compound; theory; remark; φ_Bn [eV]
1L-HfS2 on a Bi(01-12) electrode; ML-r²SCAN+rVV10 with HSE06 band edges; this method failed a lab check; 0.26